Properties predicted by machine learning for possibly hypothetical materials.

When orthorhombic CsBeAsO₄ (Pna2₁) is calculated with ML-r²SCAN, the electron band mass is 0.51 m_0.

We ran ML-r2SCAN+rVV10 on CsGaAl2Br8 (R-3) and found that its electron band mass is 0.54 m_0.

We ran ML-r2SCAN+rVV10 on monoclinic C₁₀H₁₀Br₂Ga₂O₂ (P2₁) and found that its electron band mass is 5.3 m_0.

We ran ML-r2SCAN+rVV10 on Ge6H8SiN3O2 (P21) and found that its electron band mass is 1.32 m_0.

We ran ML-r2SCAN+rVV10 on monoclinic Ge₁₆H₁₂RhBr₂O₄ (Cc) and found that its electron band mass is 2.61 m_0.

When triclinic KRbNaYI₆ (P1) is calculated with ML-r2SCAN+rVV10, the electron band mass is 3.0 m_0.

We ran ML-r2SCAN+rVV10 on orthorhombic C₁₂H₁₇ClN₃O₆ (Fdd2) and found that its electron band mass is 12.5 m_0.

When orthorhombic lithium chromate (Pmn2₁) is calculated with ML-r²SCAN, the electron band mass is 11.6 m_0.

We ran ML-r2SCAN+rVV10 on RaGa2Te4 (I422) and found that its electron band mass is 0.254 m_0.

When orthorhombic RbVTeO₆ (Imma) is calculated with ML-r²SCAN, the electron band mass is 2.12 m_0.

When tetragonal KTl₂I₃ (I4mm) is calculated with ML-r2SCAN+rVV10, the electron band mass is 0.44 m_0.

We ran ML-r2SCAN+U on orthorhombic SrTi₆O₁₁ (Cmcm) and found that its electron band mass is 5.0 m_0.

When Rb2CsTl3Br6 (C2/m) is calculated with ML-r2SCAN+rVV10, the electron band mass is 0.53 m_0.

We ran ML-r2SCAN+rVV10 on monoclinic C₄H₇CdIN₂OS₂ (P2₁/c) and found that its electron band mass is 3.4 m_0.

We ran ML-r2SCAN+rVV10 on monoclinic K₃YPu₂Te₆ (C2/m) and found that its electron band mass is 19.6 m_0.

We ran ML-r2SCAN+rVV10 on triclinic CsYGe₂Cl₈ (P1̄) and found that its electron band mass is 1.26 m_0.

We ran ML-r2SCAN+rVV10 on O4H7I2NS2 (Cc) and found that its electron band mass is 1.55 m_0.

We ran ML-r2SCAN+U on CrMo6W3O24 (I-42m) and found that its electron band mass is 1.72 m_0.

When trigonal Li₄MgZr₃N₆ (P3) is calculated with ML-r²SCAN, the electron band mass is 0.84 m_0.

We ran ML-r2SCAN+rVV10 on tetragonal Ba₄As₂S (I4mm) and found that its electron band mass is 0.40 m_0.

We ran ML-r2SCAN+rVV10 on Sr6H2S2O5 (P21/c) and found that its electron band mass is 0.80 m_0.

When triclinic CuInAuCl₃ (P1) is calculated with ML-r2SCAN+rVV10, the electron band mass is 0.64 m_0.

We ran ML-r²SCAN on LiAl(CO3)2 (R-3) and found that its electron band mass is 1.60 m_0.

When trigonal NaLu₂AgO₄ (P3̄m1) is calculated with ML-r2SCAN+rVV10, the electron band mass is 0.73 m_0.